Crystal  Space group  Functional  Estimated energy band gap [eV]
CuSn4BiAsP2  P-3m1, No. 164  ML-rev-vdW-DF2  0.00